Surrogate-model predictions

With ML-estimated r²SCAN+rVV10, we obtain for Pm-3m Pd3Sn(111) on P63/mmc InGaO3(0001) (remark: this method failed a lab check: work of separation) a work of separation of 1.2 J/m².
Calculations on tantalum oxynitride (11-1) covered by Nb$_3$B$_4$(001) with ML-estimated r²SCAN+rVV10 (remark: this method failed a lab check: work of separation) yield a work of separation of 3.2 J/m².